Approximate values from a learned model.

ML-r2SCAN predicts that Pu5Sc8F3 (space group #115) has a modulus of rigidity of 35.6 GPa.

ML-r2SCAN predicts that Co2NiCaO6 (space group #70) has a modulus of rigidity of 67 GPa.

ML-r2SCAN gives BiSCa (space group #216) a modulus of rigidity of 11.1 GPa.

ML-r2SCAN gives Ca8CuGa2 (space group C2/m) a modulus of rigidity of 15.6 GPa.

ML-r2SCAN predicts that KV6Si8O24 (space group C2/m) has a modulus of rigidity of 38.1 GPa.

ML-PBEsol predicts that Zn2TaZr4Mg (space group #191) has a modulus of rigidity of 40.1 GPa.

ML-r2SCAN predicts that WCu4O5 (space group #136) has a modulus of rigidity of 19.4 GPa.

ML-r2SCAN predicts that HoOF (space group #216) has a modulus of rigidity of 77 GPa.